# Neural-network predictions for materials that may not exist

We ran an ML model of a learned potential on glassy Si5As39Se56 (at.%) and found that its density is 4.06 g/cm^3.
When glassy As43Sb26Te11Se20 (at.%) is calculated with an ML model of a learned potential, the density is 5.23 g/cm^3.
When glassy (Ta2O5)0.802(MgO)0.198 is calculated with an ML model of a learned potential, the density is 6.09 g/cm^3.
We ran an ML model of a learned potential on glassy (SiO2)0.604(Y2O3)0.258(TiO2)0.138 and found that its density is 3.68 g/cm^3.
We ran an ML model of a learned potential on glassy Sb31Te22S47 (at.%) and found that its density is 4.58 g/cm^3.
We ran an ML model of a learned potential on glassy Sb26Te7Se54S13 (at.%) and found that its density is 4.85 g/cm^3.
When glassy Ge30Sb6S64 (at.%) is calculated with an ML model of a learned potential, the density is 2.81 g/cm^3.
When glassy Al8Si5As21Se58S8 (at.%) is calculated with an ML model of a learned potential, the density is 3.82 g/cm^3.
When glassy Ga12Ge29As8Se51 (at.%) is calculated with an ML model of a learned potential, the density is 4.64 g/cm^3.
We ran an ML model of a learned potential on glassy Ge21Sb16Te63 (at.%) and found that its density is 5.68 g/cm^3.
We ran an ML model of a learned potential on amorphous As61Mg29Y10 oxide and found that its density is 3.76 g/cm^3.
When glassy Mg0.57Ga0.26Al0.17O0.869N0.231 is calculated with an ML model of a learned potential, the density is 3.31 g/cm^3.